Rough figures, taken from calculations and perturbed at random.

Approximate r2SCAN+rVV10 with HSE06 band edges puts the conduction band step from the substrate to the film for the AlF3 (10-14)/CuAlTe2 (110) heterojunction at about 1.63 eV.
Applied to the Sr2GeSe4 (100)/MoO3 (100) heterojunction, approximate r2SCAN+rVV10 with HSE06 band edges gives the conduction band step from the substrate to the film as 2.49 eV.
Applied to the ZrCoBi (110)/GdAlO3 (001) heterojunction (remark: 4f levels left out), approximate r2SCAN+rVV10 with HSE06 band edges gives the conduction band step from the substrate to the film as -1.7 eV.
System: the NaMgAs (001)/BeO (10-10) heterojunction; functional: approximate r2SCAN+rVV10 with HSE06 band edges; conduction band step from the substrate to the film: -3.73 eV.
In the approximate r2SCAN+rVV10 with HSE06 band edges description of the HfS3 (001)/Zn2PN3 (100) heterojunction, the conduction band step from the substrate to the film is about -3.48 eV.
The entry for the WS2 (0001)/ScVO4 (101) heterojunction records the approximate r2SCAN+rVV10 with HSE06 band edges conduction band step from the substrate to the film as about -0.40 eV.
The approximate r2SCAN+rVV10 with HSE06 band edges value of the conduction band step from the substrate to the film for the TbVO4 (110)/Ca2Si (100) heterojunction (remark: 4f levels left out) is -0.71 eV.
In approximate r2SCAN+rVV10 with HSE06 band edges, the conduction band step from the substrate to the film associated with the Ba2ZnN2 (101)/Gd3BiO3 (001) heterojunction (remark: 4f levels left out) is about -1.3 eV.
Next is R-3m KHoS2(10-14) on Pca21 ZrO2(110) (remark: 4f levels left out), where approximate r2SCAN+rVV10 with HSE06 band edges puts the conduction band step from the substrate to the film at about -1.1 eV.
In the case of P42/mnm NiF2(100) on Cmcm SnSe(010), the conduction band step from the substrate to the film from approximate r2SCAN+rVV10 with HSE06 band edges is 1.14 eV.
Approximate r2SCAN+rVV10 with HSE06 band edges puts the conduction band step from the substrate to the film for the SrBi2Ta2O9 (110)/InGaO3 (0001) heterojunction at 1.1 eV.
We report the approximate r2SCAN+rVV10 with HSE06 band edges conduction band step from the substrate to the film for Ia-3d Y3Al5O12(110) on F-43m CdS(110) as 2.30 eV.
We report the approximate r2SCAN+rVV10 with HSE06 band edges conduction band step from the substrate to the film for the ZnTe (100)/AgIn5Se8 (001) heterojunction as about 2.2 eV.
Note on the AgInS2 (101)/WSe2 (0001) heterojunction: conduction band step from the substrate to the film with approximate r2SCAN+rVV10 with HSE06 band edges is about -1.33 eV.
